Estimates, from a fitted model

ML-estimated band gap [eV]
LiSi2O3 is 5.94
AuSe0.96S0.04 is 0.82
Cr0.5In1.5Te3 is 0.57
NdIn2Ge4Ir4 is 0.25
Zn3H8C14S6N10 is 3.64
Rb2Si0.9Pr0.1P4O13 is 7.26
CuCrTe2 (space group R-3m, no. 166) is 0.21
Cu3As0.7Sb0.3Se3S is 0.68
MnCdSe2 is 2.44
Dy0.1K0.9InTe2O6 is 3.97
ZrNI0.95Br0.05 is 2.11
MgCd2HgSe4 is 1.59
Ho2HfSe0.1S4.9 is 1.58
CsAl0.21W1.79O6 is 3.39
NdFeTe0.94V0.06O6 is 2.28
Ti0.02Mo0.98Br3 (space group R-3m, no. 166) is 1.70
VTlS2 is 0.72
KMgBP2O8 is 7.63
Hg3Rb2S4 is 2.64
Sr0.4Ca0.6H2O2 is 6.23
Pb2Y0.95Gd0.05Cu5S6 (space group C2/m, no. 12) is 1.32
Rb2SrNb2Se11 is 1.48
HoO8Rb3 is 4.24
Ge0.05Sn0.91Se0.95Te0.09 is 0.70
NiN3 (space group I41/a) is 2.28
K0.099Li0.011MnH0.15O2.05 (space group I4/m, no. 87) is 1.27
Ba1.6Sr0.4AlH7 is 3.45
Ho2ZnMnO6 (space group P21/c) is 2.23
V8Cu6Cl2O25 is 1.83
Mg2Os2O7 is 0.16
Sr2Ta2Se7 is 0.95
Cs2AgBiBr3.7I2.3 (space group Fm-3m, no. 225) is 2.14